ML-r2SCAN predicts that crystalline HfMoC2 on amorphous HfSiO4 with 4.5 O/nm² between them (remark: a learned potential made the glass) has a unrelaxed work of separation of 2.14 J/m².
ML-r2SCAN predicts that a Cu3Ca gate electrode on Al2O3 (remark: a learned potential made the glass) has a unrelaxed work of separation of 2.02 J/m².
ML-r2SCAN predicts that an YTa gate electrode on ZrO2 (remark: a learned potential made the glass) has a unrelaxed work of separation of 4.08 J/m².
ML-r2SCAN gives a crystalline W3MoC4 gate electrode on Al2O3, with 7 O/nm² at the interface (remark: a learned potential made the glass) a unrelaxed work of separation of 1.74 J/m².
ML-r2SCAN predicts that a crystalline PtRe gate electrode on SiO2 (remark: a learned potential made the glass) has a unrelaxed work of separation of 0.79 J/m².
ML-r2SCAN predicts that crystalline TaTiC2 on amorphous Al2O3 (remark: a learned potential made the glass) has a unrelaxed work of separation of 1.22 J/m².
ML-r2SCAN predicts that a Pt3Mg gate electrode on HfO2, with 4.5 O/nm² at the interface (remark: a learned potential made the glass) has a unrelaxed work of separation of 3.27 J/m².
ML-r2SCAN gives a Cu3Pt gate electrode on HfO2 (remark: a learned potential made the glass) a unrelaxed work of separation of 1.49 J/m².
ML-r2SCAN predicts that InTa on amorphous Al2O3 (remark: a learned potential made the glass) has a unrelaxed work of separation of 0.55 J/m².
ML-r2SCAN gives a crystalline Mo3WC4 gate electrode on Al2O3 (remark: a learned potential made the glass) a unrelaxed work of separation of 0.88 J/m².
ML-r2SCAN gives a crystalline Ti3AlN4 gate electrode on HfO2 (remark: a learned potential made the glass) a unrelaxed work of separation of 2.04 J/m².
ML-r2SCAN gives a Re3Pt gate electrode on Al2O3, with 2 O/nm² at the interface (remark: a learned potential made the glass) a unrelaxed work of separation of 1.83 J/m².